{"formula": "CsCuPoTe2Se", "sg": "P212121", "xc": "ML-r2SCAN+rVV10 shifted to the HSE06 gap", "589 nm refractive index": 4.09}
{"formula": "Cr2 O17 Si7", "sg": "P6_3/mmc, no. 194", "xc": "ML-r2SCAN+U shifted to the HSE06 gap", "589 nm refractive index": 1.64}
{"formula": "Cs1 Hf1 P1 S5", "sg": "P-1, no. 2", "xc": "ML-r2SCAN+rVV10 shifted to the HSE06 gap", "589 nm refractive index": 2.31}
{"formula": "Cl7 Mn1 Rb3", "sg": "P4/mbm, no. 127", "xc": "ML-r2SCAN+U+rVV10 shifted to the HSE06 gap", "589 nm refractive index": 2.23}
{"formula": "Al1 Fe1 In2 O6", "sg": "R3, no. 146", "xc": "ML-r2SCAN+U shifted to the HSE06 gap", "589 nm refractive index": 2.08}
{"formula": "Ag1 In5 Se8", "sg": "P-42m, no. 111", "xc": "ML-r2SCAN shifted to the HSE06 gap", "589 nm refractive index": 2.91}
{"formula": "Fr2LiTlF6", "sg": "Fm-3m", "xc": "ML-r2SCAN+rVV10 shifted to the HSE06 gap", "589 nm refractive index": 1.64}
{"formula": "Cs1 Se1 Tl1", "sg": "C2/m, no. 12", "xc": "ML-r2SCAN+rVV10 shifted to the HSE06 gap", "589 nm refractive index": 2.75}
{"formula": "C10H22Cl2N2O4", "sg": "P-1, no. 2", "xc": "ML-r2SCAN+rVV10 shifted to the HSE06 gap", "589 nm refractive index": 1.60}
{"formula": "Cd1 O4 Sm2", "sg": "C2/m, no. 12", "xc": "ML-r2SCAN shifted to the HSE06 gap", "589 nm refractive index": 2.04}
{"formula": "Ni5 O22 Pr4 Si4", "sg": "C2, no. 5", "xc": "ML-r2SCAN+U shifted to the HSE06 gap", "589 nm refractive index": 2.36}
{"formula": "C10H11BrFNO3", "sg": "P2_1, no. 4", "xc": "ML-r2SCAN+rVV10 shifted to the HSE06 gap", "589 nm refractive index": 1.72}
{"formula": "Ca1 Cu2 O4 Ti1", "sg": "P2/c, no. 13", "xc": "ML-r2SCAN shifted to the HSE06 gap", "589 nm refractive index": 2.45}
{"formula": "C10H7FSe2O2", "sg": "P2_1, no. 4", "xc": "ML-r2SCAN+rVV10 shifted to the HSE06 gap", "589 nm refractive index": 1.98}
{"formula": "Au1 Cs6 Na1 Se4", "sg": "R-3m, no. 166", "xc": "ML-r2SCAN+rVV10 shifted to the HSE06 gap", "589 nm refractive index": 2.10}
{"formula": "AlGa2Ag3Te3S3", "sg": "P-1", "xc": "ML-r2SCAN+rVV10 shifted to the HSE06 gap", "589 nm refractive index": 3.04}